None of the values below was calculated or measured; each is a machine-learned estimate of what the named method would yield. Some random noise has been added.

With the ML-HSE06 functional, the neutral complex binding energy for SiGe (F-43m) with the In-on-Si substitution sitting right next to the Ba-on-Si substitution works out to 0.65 eV.
The ML-HSE06 number for the pair binding energy (neutral charge states, negative if unbound) of the first-neighbour pair formed by Bi occupying one Si site and substitutional Sc on the Ge site in SiGe (F-43m) is 2.1 eV.
Note on a defect pair in SiGe, ordered as zinc blende (the real alloy is random) with a single Pt interstitial next to a single In atom replacing Ge: binding energy (drop in energy from two distant neutral defects to one neutral pair) with ML-HSE06 is 1.58 eV.
What does ML-HSE06 give for the defect-pair binding energy of one Na atom in place of a host Si atom in the first coordination shell of an extra H atom between lattice sites in silicon (remark: all defects neutral)? 2.70 eV.
The predicted pairwise binding energy for substitutional Ru on the Si site and Zr occupying one Ge site on neighbouring sites in SiGe, ordered as zinc blende (the real alloy is random) (remark: all defects neutral), using ML-HSE06, is about 1.41 eV.
According to ML-HSE06, the neutral-interstitial binding energy for a single Mn interstitial bound to the vacancy-centred NV cluster in Si equals about 3.2 eV.
ML-HSE06 predicts the total vacancy-dopant binding energy for a dopant-vacancy complex of composition Be2SeV in germanium (remark: all defects neutral) to be 3.68 eV.
We consider the nearest-neighbour pair of Ga substituting for Ge and the O-on-Ge substitution in Ge (Fd-3m), for which the ML-HSE06 neutral-state binding energy is about 0.8 eV.
What does ML-HSE06 give for the stepwise interstitial binding energy of an interstitial Al atom trapped by the Mg3V complex in silicon (remark: all defects neutral)? 3.4 eV.
For germanium containing interstitial Co and a substitutional Re atom as nearest neighbours, ML-HSE06 gives the pair dissociation energy (energy needed to split the neutral pair into isolated neutral defects) as 1.2 eV.
[ML-HSE06] The incremental binding energy (separate cluster and interstitial minus the combined complex, all neutral) for the defect in germanium made by adding an extra Co atom between lattice sites to the vacancy-dopant cluster SV is 2.9 eV.
